tetragonal Fe4BaSb2S12 in No. 87 by ML-r2SCAN+U and HSE06 -> optical permittivity ε_opt 8.5
orthorhombic lithium indium oxide in No. 63 by ML-DFT (r2SCAN) -> optical permittivity ε_opt 3.75
orthorhombic Mg2BaGe3O9 in No. 57 by ML-HSE06, on the structure from r2SCAN+rVV10 -> ε∞ (HSE06) 3.01
NH4CrF4 in Pna21 by ML-r2SCAN+U -> optical permittivity ε_opt 2.40
monoclinic Cu3ScAs2O9 in No. 15 by ML-hybrid DFT (HSE06) -> optical permittivity ε_opt 3.78
tetragonal SnHgNa2Se4 in No. 82 by ML-DFT (r2SCAN) -> r2SCAN high-frequency relative permittivity 5.59
monoclinic sodium tetrasulfide in No. 12 by ML-DFT (r2SCAN) -> optical permittivity ε_opt 4.14
Ca2ScTlCu2O8 in P-1 by ML-DFT (r2SCAN) -> optical permittivity ε_opt 7.48
K4Cu3AgSe2S6 in P21 by ML-DFT (r2SCAN) -> r2SCAN high-frequency relative permittivity 5.53
triclinic ordered Sr0.5Ca0.5Ta1.5Nb0.5Si4O14 in No. 1 by ML-DFT (r2SCAN) -> r2SCAN high-frequency relative permittivity 3.07
orthorhombic Nd2Cu2O5 in No. 46 by ML-DFT (r2SCAN) -> r2SCAN high-frequency relative permittivity 6.07
Sn3MoO6 in R3 by ML-DFT (r2SCAN) -> optical permittivity ε_opt 6.58
tetragonal SbCu2VSe4 in No. 111 by ML-DFT (r2SCAN) -> optical permittivity ε_opt 10.2
monoclinic ordered BaGe0.25Si0.75O4H2 in No. 3 by ML-DFT (r2SCAN) -> r2SCAN high-frequency relative permittivity 2.76
trigonal HfLu2Ag2S6 in No. 162 by ML-hybrid DFT (HSE06) -> optical permittivity ε_opt 6.71
AuSb2F12 in P-1 by ML-r2SCAN+rVV10 and HSE06 -> optical permittivity ε_opt 2.29